Estimates for ideal, clean interfaces

Q: What does ML-predicted r²SCAN+rVV10 give for cubic rhodium silicide (110) deposited on tetragonal CoPt (101)?
A: The ideal work of separation (W_sep) is 3.29 J/m².

Q: What does ML-predicted r²SCAN+rVV10 give for tetragonal zirconium trialuminide (001) deposited on tetragonal thorium oxyselenide (001) (remark: this method failed a lab check: work of separation)?
A: The ideal work of separation (W_sep) is 1.01 J/m².

Task: estimate the ML-predicted r²SCAN+rVV10 result for P63/mmc Ru(0001) on P-3m1 SrMg2As2(10-11) (remark: this method failed a lab check: work of separation).
Answer: ideal work of separation (W_sep) 1.66 J/m²

Task: estimate the ML-predicted r²SCAN+rVV10 result for Pnma Sr3GeO(100) on F-43m ZnSe(110).
Answer: ideal work of separation (W_sep) 1.19 J/m²

Q: What does ML-predicted r²SCAN+rVV10 give for tetragonal NbPd3 (101) deposited on CdI2-type palladium ditelluride (0001)?
A: The ideal work of separation (W_sep) is 2.92 J/m².

Q: What does ML-predicted r²SCAN+rVV10 give for cubic lithium chloride (100) deposited on B1 cadmium oxide (100)?
A: The ideal work of separation (W_sep) is 0.52 J/m².

Q: What does ML-predicted r²SCAN+rVV10 give for trigonal Hf2N2S (0001) deposited on NaCl-type lithium iodide (100)?
A: The ideal work of separation (W_sep) is 0.32 J/m².

Q: What does ML-predicted r²SCAN+rVV10 give for cubic trimolybdenum silicide (111) deposited on face-centered cubic lead (100)?
A: The ideal work of separation (W_sep) is 2.39 J/m².

Q: What does ML-predicted r²SCAN+rVV10 give for hexagonal cobalt (10-11) deposited on orthorhombic ScAlN2 (110) [wurtzite (10-10)] (remark: this method failed a lab check: work of separation)?
A: The ideal work of separation (W_sep) is 2.07 J/m².

Task: estimate the ML-predicted r²SCAN+rVV10 result for hexagonal technetium (10-11) deposited on γ-Ni (100).
Answer: ideal work of separation (W_sep) 5.24 J/m²

Task: estimate the ML-predicted r²SCAN+rVV10 result for P63/mmc Cr2AlC(0001) on Fm-3m CaF2(111) (remark: this method failed a lab check: work of separation).
Answer: ideal work of separation (W_sep) 0.79 J/m²

Task: estimate the ML-predicted r²SCAN+rVV10 result for P63/mmc VP(10-10) on Cmcm Fe3Al2Si4(001).
Answer: ideal work of separation (W_sep) 3.41 J/m²

Task: estimate the ML-predicted r²SCAN+rVV10 result for face-centered cubic lead (110) deposited on cubic antiperovskite Sr3BiN (100) (remark: this method failed a lab check: work of separation).
Answer: ideal work of separation (W_sep) 0.95 J/m²

Q: What does ML-predicted r²SCAN+rVV10 give for Fm-3m NbC(100) on Pm-3m PrHg(110)?
A: The ideal work of separation (W_sep) is 1.94 J/m².

Q: What does ML-predicted r²SCAN+rVV10 give for tetragonal Sr3Ti2O7 (001) deposited on cubic silver bromide (110)?
A: The ideal work of separation (W_sep) is 0.82 J/m².

Q: What does ML-predicted r²SCAN+rVV10 give for cubic barium oxide (100) deposited on tetragonal barium tungstate (112)?
A: The ideal work of separation (W_sep) is 0.6 J/m².

Q: What does ML-predicted r²SCAN+rVV10 give for cubic LaPd3 (111) deposited on WC-type zirconium monotelluride (10-11)?
A: The ideal work of separation (W_sep) is 2.35 J/m².

Q: What does ML-predicted r²SCAN+rVV10 give for rhombohedral aluminum fluoride (0001) deposited on rhombohedral sodium nitrate (0001)?
A: The ideal work of separation (W_sep) is 0.74 J/m².

Q: What does ML-predicted r²SCAN+rVV10 give for cubic hafnium dodecaboride (111) deposited on hexagonal BaAgP (0001) (remark: this method failed a lab check: work of separation)?
A: The ideal work of separation (W_sep) is 1.32 J/m².

Task: estimate the ML-predicted r²SCAN+rVV10 result for tetragonal Pt3Ge (101) deposited on B2 NdHg (111).
Answer: ideal work of separation (W_sep) 3.21 J/m²

Task: estimate the ML-predicted r²SCAN+rVV10 result for P-3m1 TiSe2(0001) on P6/mmm TaB2(0001).
Answer: ideal work of separation (W_sep) 2.05 J/m²

Task: estimate the ML-predicted r²SCAN+rVV10 result for Pm-3m NiAl(110) on P63/mmc LaSeF(10-14) (remark: this method failed a lab check: work of separation).
Answer: ideal work of separation (W_sep) 1.09 J/m²

Task: estimate the ML-predicted r²SCAN+rVV10 result for tantalum nitride (10-10) (P-6m2) deposited on B2 HoHg (110).
Answer: ideal work of separation (W_sep) 2.45 J/m²

Q: What does ML-predicted r²SCAN+rVV10 give for MAX-phase Ti2GaN (0001) deposited on cubic aluminum arsenide (111)B (remark: this method failed a lab check: work of separation)?
A: The ideal work of separation (W_sep) is 3.56 J/m².

Task: estimate the ML-predicted r²SCAN+rVV10 result for P42/mnm Ti2N(110) on Fm-3m PbS(100) (remark: this method failed a lab check: work of separation).
Answer: ideal work of separation (W_sep) 3.49 J/m²

Task: estimate the ML-predicted r²SCAN+rVV10 result for hexagonal close-packed lutetium (10-11) deposited on cubic ruthenium aluminide (111).
Answer: ideal work of separation (W_sep) 4.74 J/m²

Q: What does ML-predicted r²SCAN+rVV10 give for cubic cesium hexafluorogermanate (110) deposited on cubic lanthanum aluminate (110)?
A: The ideal work of separation (W_sep) is 0.64 J/m².

Task: estimate the ML-predicted r²SCAN+rVV10 result for tetragonal dihafnium silicide (101) deposited on hexagonal LaCu2 (10-11).
Answer: ideal work of separation (W_sep) 2.71 J/m²

Q: What does ML-predicted r²SCAN+rVV10 give for hexagonal Pd2Ge (10-10) deposited on 3C-Ag (111)?
A: The ideal work of separation (W_sep) is 2.34 J/m².

Task: estimate the ML-predicted r²SCAN+rVV10 result for cubic potassium magnesium fluoride (100) deposited on cubic rubidium auride oxide (100).
Answer: ideal work of separation (W_sep) 0.34 J/m²

Q: What does ML-predicted r²SCAN+rVV10 give for P42/mnm IrO2(100) on Cmcm CsCuO(110) (remark: this method failed a lab check: work of separation)?
A: The ideal work of separation (W_sep) is 0.97 J/m².

Q: What does ML-predicted r²SCAN+rVV10 give for tetragonal magnesium silicon arsenide (101) deposited on ReO3-type uranium trioxide (100)?
A: The ideal work of separation (W_sep) is 1.08 J/m².